Estimates, from a fitted model

Columns: ML-estimated in-plane lattice constant [Å]; ML-estimated fusion temperature [K]
Cu1.0989Ag0.0111Mn0.9As0.99 (P4/nmm): 3.754, 1192
IrPd (Pm-3m): 3.291, 2021
Ba2Y0.5Mn0.5MoO6 (Fm-3m): 7.28, 1909
Pb0.08Cd0.92S (Fm-3m): 5.572, 1333
BRh6N2 (P-62m): 6.002, 1544
Cu3P0.7Sb0.3S4 (I-42m): 5.815, 1054
HgTe0.8S0.2 (F-43m): 6.63, 929
CuPdBiO (P4/nmm): 3.678, 1089
BaCs2V2ZnO8 (P-3m1): 5.893, 1399
Ca6Gd2Ti4O17 (P6_3/mmc): 5.713, 2036
Sb2B5F21 (P41212): 7.48, 388
Ag3SbTe3 (R3c): 11.60, 722
Ag3Sn5P6 (I-43m): 10.42, 918
TeSnO (P4/nmm): 3.978, 1070
Ti0.4Sr0.6 (Im-3m): 6.32, 1014
LiMnCuSn (F-43m): 6.51, 1057
K5ZrC8O8 (I-4): 9.10, 980
Ba2.3Sr0.7Si4 (P42/mnm): 8.66, 1414
Ce3Mn4Al13 (Pm-3n): 8.54, 1484
Lu4InNi (F-43m): 10.99, 1309
Lu0.7Tb0.3VO4 (I4_1/amd): 7.18, 2014
In3SbN2 (F-43m): 5.221, 1091
K2LiGaH6 (Fm-3m): 8.30, 708
Cu4N (Pm-3m): 3.826, 1219
Ag3SBr0.4I0.6 (Pm-3m): 7.93, 933
HfOsSb0.06P0.94 (P-62m): 6.82, 2420
Ca2CoCuSeO3 (P4/nmm): 3.764, 1542
K3Bi0.34Sb0.66Se3 (P2_13): 10.97, 928
Gd4Ta2O9 (P-3c1): 8.78, 2426
Bi1.77Ga0.23Te1.85Se1.15 (R-3m): 4.282, 873
KFeTl2F6 (I4/mmm): 7.30, 891
CsK2GeF7 (P4/mbm): 8.48, 937